Properties predicted by machine learning for known or invented materials

With ML-HSE06 with spin–orbit coupling, we obtain for a SiGe (Ge content 40.625%)/Sn heterostructure on Si$_{0.78125}$Ge$_{0.21875}$(001) (remark: this method failed a lab check) a conduction band step from Si$_{0.59375}$Ge$_{0.40625}$ to Sn of 0.03 eV. Calculations on an Al$_{0.5}$Ga$_{0.5}$As$_{0.875}$Sb$_{0.125}$/ZnSe heterostructure on ZnSe$_{0.875}$Te$_{0.125}$(001) with ML-HSE06 with spin–orbit coupling (remark: this method failed a lab check) yield a conduction band step from Al$_{0.5}$Ga$_{0.5}$As$_{0.875}$Sb$_{0.125}$ to ZnSe of -0.34 eV. Calculations on an InPSb (Sb content 31.25%)/GaAsP (P content 25%) heterostructure on Zn$_{0.625}$Cd$_{0.375}$Se(001) with ML-HSE06 with spin–orbit coupling (remark: this method failed a lab check) yield a conduction band step from InP$_{0.6875}$Sb$_{0.3125}$ to GaAs$_{0.75}$P$_{0.25}$ of 0.20 eV. Calculations on an In$_{0.5}$Al$_{0.3125}$Ga$_{0.1875}$As/In$_{0.25}$Al$_{0.0625}$Ga$_{0.6875}$As$_{0.1875}$Sb$_{0.8125}$ heterostructure on GaSb(001) with ML-HSE06 with spin–orbit coupling (remark: this method failed a lab check) yield a conduction band step from In$_{0.5}$Al$_{0.3125}$Ga$_{0.1875}$As to In$_{0.25}$Al$_{0.0625}$Ga$_{0.6875}$As$_{0.1875}$Sb$_{0.8125}$ of 0.29 eV. With ML-HSE06 with spin–orbit coupling, we obtain for an InGaAs (In content 50%)/CdS heterostructure on Al$_{0.5625}$Ga$_{0.4375}$As(110) (remark: this method failed a lab check) a conduction band step from In$_{0.5}$Ga$_{0.5}$As to CdS of -0.22 eV. Calculations on In0.5Ga0.5As0.3125Sb0.6875/Al0.6875Ga0.3125As0.625Sb0.375 on GaSb(001) with ML-HSE06 with spin–orbit coupling (remark: this method failed a lab check) yield a conduction band step from In$_{0.5}$Ga$_{0.5}$As$_{0.3125}$Sb$_{0.6875}$ to Al$_{0.6875}$Ga$_{0.3125}$As$_{0.625}$Sb$_{0.375}$ of 0.52 eV. Calculations on an InAlN (In content 25%)/InGaN (In content 6.25%) heterostructure on GaN(0001) with ML-HSE06 with spin–orbit coupling (remark: this method failed a lab check) yield a conduction band step from In$_{0.25}$Al$_{0.75}$N to In$_{0.0625}$Ga$_{0.9375}$N of -0.25 eV. With ML-HSE06 with spin–orbit coupling, we obtain for In0.25Al0.75N/Al0.5Ga0.5N on GaN(0001) (remark: this method failed a lab check) a conduction band step from In$_{0.25}$Al$_{0.75}$N to Al$_{0.5}$Ga$_{0.5}$N of 0.53 eV. With ML-HSE06 with spin–orbit coupling, we obtain for a GaAsSb (Sb content 31.25%)/AlAs heterostructure on InP(001) (remark: this method failed a lab check) a conduction band step from GaAs$_{0.6875}$Sb$_{0.3125}$ to AlAs of 0.26 eV. With ML-HSE06 with spin–orbit coupling, we obtain for an InAs/In$_{0.8125}$Ga$_{0.1875}$As$_{0.25}$P$_{0.75}$ heterostructure on In$_{0.625}$Al$_{0.375}$As(001) (remark: this method failed a lab check) a conduction band step from InAs to In$_{0.8125}$Ga$_{0.1875}$As$_{0.25}$P$_{0.75}$ of 0.39 eV. With ML-HSE06 with spin–orbit coupling, we obtain for Al0.75Ga0.25Sb/In0.4375Al0.4375Ga0.125As on In0.0625Al0.9375As0.875Sb0.125(001) (remark: this method failed a lab check) a conduction band step from Al$_{0.75}$Ga$_{0.25}$Sb to In$_{0.4375}$Al$_{0.4375}$Ga$_{0.125}$As of -0.21 eV. With ML-HSE06 with spin–orbit coupling, we obtain for an AlGaAs (Al content 81.25%)/HgMgS (Hg content 12.5%) heterostructure on GaAs(001) (remark: this method failed a lab check) a conduction band step from Al$_{0.8125}$Ga$_{0.1875}$As to Hg$_{0.125}$Mg$_{0.875}$S of -0.36 eV. With ML-HSE06 with spin–orbit coupling, we obtain for MgSe/AlSb on GaAs(110) (remark: this method failed a lab check) a conduction band step from MgSe to AlSb of -0.17 eV. With ML-HSE06 with spin–orbit coupling, we obtain for an AlN/InAlN (In content 37.5%) heterostructure on GaN(0001) (remark: this method failed a lab check) a conduction band step from AlN to In$_{0.375}$Al$_{0.625}$N of -1.58 eV. With ML-HSE06 with spin–orbit coupling, we obtain for an InGaP (In content 31.25%)/In$_{0.1875}$Al$_{0.8125}$As$_{0.5625}$Sb$_{0.4375}$ heterostructure on GaAs(001) (remark: this method failed a lab check) a conduction band step from In$_{0.3125}$Ga$_{0.6875}$P to In$_{0.1875}$Al$_{0.8125}$As$_{0.5625}$Sb$_{0.4375}$ of -0.18 eV. With ML-HSE06 with spin–orbit coupling, we obtain for a MgS/AlAsP (P content 18.75%) heterostructure on In$_{0.75}$Al$_{0.25}$P(110) (remark: this method failed a lab check) a conduction band step from MgS to AlAs$_{0.8125}$P$_{0.1875}$ of -0.22 eV. Calculations on an AlAsP (P content 56.25%)/InP heterostructure on InP(001) with ML-HSE06 with spin–orbit coupling (remark: this method failed a lab check) yield a conduction band step from AlAs$_{0.4375}$P$_{0.5625}$ to InP of -0.08 eV. Calculations on an InAlP (In content 18.75%)/GaAsP (P content 50%) heterostructure on AlAs$_{0.4375}$P$_{0.5625}$(001) with ML-HSE06 with spin–orbit coupling (remark: this method failed a lab check) yield a conduction band step from In$_{0.1875}$Al$_{0.8125}$P to GaAs$_{0.5}$P$_{0.5}$ of 0.49 eV. Calculations on an InP/AlGaSb (Al content 75%) heterostructure on GaSb(001) with ML-HSE06 with spin–orbit coupling (remark: this method failed a lab check) yield a conduction band step from InP to Al$_{0.75}$Ga$_{0.25}$Sb of 0.97 eV. Calculations on an AlGaAs (Al content 18.75%)/In$_{0.1875}$Al$_{0.3125}$Ga$_{0.5}$As$_{0.8125}$Sb$_{0.1875}$ heterostructure on InAs(001) with ML-HSE06 with spin–orbit coupling (remark: this method failed a lab check) yield a conduction band step from Al$_{0.1875}$Ga$_{0.8125}$As to In$_{0.1875}$Al$_{0.3125}$Ga$_{0.5}$As$_{0.8125}$Sb$_{0.1875}$ of 0.19 eV. Calculations on a Hg$_{0.4375}$Mg$_{0.5625}$S$_{0.5}$Se$_{0.5}$/Zn$_{0.5}$Cd$_{0.5}$S$_{0.1875}$Se$_{0.375}$Te$_{0.4375}$ heterostructure on AlSb(001) with ML-HSE06 with spin–orbit coupling (remark: this method failed a lab check) yield a conduction band step from Hg$_{0.4375}$Mg$_{0.5625}$S$_{0.5}$Se$_{0.5}$ to Zn$_{0.5}$Cd$_{0.5}$S$_{0.1875}$Se$_{0.375}$Te$_{0.4375}$ of 0.40 eV. With ML-HSE06 with spin–orbit coupling, we obtain for an In$_{0.3125}$Al$_{0.6875}$As$_{0.0625}$P$_{0.9375}$/AlGaAs (Al content 12.5%) heterostructure on GaP(001) (remark: this method failed a lab check) a conduction band step from In$_{0.3125}$Al$_{0.6875}$As$_{0.0625}$P$_{0.9375}$ to Al$_{0.125}$Ga$_{0.875}$As of 0.40 eV. With ML-HSE06 with spin–orbit coupling, we obtain for an InGaAs (In content 25%)/Hg$_{0.125}$Cd$_{0.8125}$Mg$_{0.0625}$S$_{0.9375}$Se$_{0.0625}$ heterostructure on AlAs$_{0.25}$Sb$_{0.75}$(001) (remark: this method failed a lab check) a conduction band step from In$_{0.25}$Ga$_{0.75}$As to Hg$_{0.125}$Cd$_{0.8125}$Mg$_{0.0625}$S$_{0.9375}$Se$_{0.0625}$ of 0.11 eV. Calculations on In0.5625Al0.4375As0.0625P0.9375/In0.3125Al0.6875As0.875P0.125 on GaAs(001) with ML-HSE06 with spin–orbit coupling (remark: this method failed a lab check) yield a conduction band step from In$_{0.5625}$Al$_{0.4375}$As$_{0.0625}$P$_{0.9375}$ to In$_{0.3125}$Al$_{0.6875}$As$_{0.875}$P$_{0.125}$ of -0.01 eV.